{"compound": "Mg2AlZnBiSbTe3", "space_group": "R3", "method": "ML-r2SCAN+rVV10", "effective mass of holes in the a–b plane [m_0]": 0.76}
{"compound": "orthorhombic Ta2PdGe", "space_group": "Cmcm, #63", "method": "ML-r2SCAN", "elastic stiffness C66 [GPa]": 70.3}
{"compound": "triclinic Sr3Cr4O9", "space_group": "P-1, #2", "method": "ML-r2SCAN", "universal anisotropic index": 0.93}
{"compound": "triclinic Gd4NiBi3Pt3Pb", "space_group": "P-1, #2", "method": "ML-r2SCAN", "magnetic transition temperature (MFA) [K]": 14.8}
{"compound": "double perovskite Ba2LuRuO6", "method": "ML-r2SCAN", "μ_0M [T]": 0.000}
{"compound": "LaY2Co6", "space_group": "P6/mmm", "method": "ML-r2SCAN", "volume per atom [Å³/atom]": 18.0}
{"compound": "hexagonal Ti2SnC", "space_group": "P6_3/mmc, #194", "method": "ML-r2SCAN", "elastic stiffness C33 [GPa]": 273}
{"compound": "calcium cyanamide (01-12)/Ga2AsP(112) [zincblende (110)], lattice match 3", "method": "ML-r2SCAN+rVV10 with HSE06 band edges", "band offset CBM(CaCN2) − CBM(Ga2AsP) [eV]": 1.05}